crystal, space group, theory, estimated E_gap [eV]
cubic Ca5 N16 Sc6 Zr6, F-43m, ML-DFT-r2SCAN, 0.0
orthorhombic Al2 Ga7 Y3, Cmmm, ML-DFT-r2SCAN, 0.0
PaAsRu, P-1, ML-DFT-r2SCAN, 0.0
orthorhombic Ca1 Cu10 Hf1, Pmmm, ML-DFT-r2SCAN, 0.0
triclinic Hf1 N4 Sr4, P-1, ML-DFT-r2SCAN, 1.3
rhombohedral Ag1 F6 Li1, R-3, ML-r2SCAN+rVV10, 1.9
cubic Al6 Ba4 O12 Se1, I-43m, ML-DFT-r2SCAN, 3.4
NiIr4Ga5, P4/mmm, ML-DFT-r2SCAN, 0.0
monoclinic Al2 Au8 Bi1, C2/m, ML-DFT-r2SCAN, 0.0
tetragonal Fe2 Ge1 Se6 Sr1, P4/mbm, ML-DFT-r2SCAN, 0.9
PdV2(PO4)3, Pca21, ML-r2SCAN+U, 0.5
monoclinic Co1 Cs3 O9 Rb3, P2/m, ML-DFT-r2SCAN, 0.6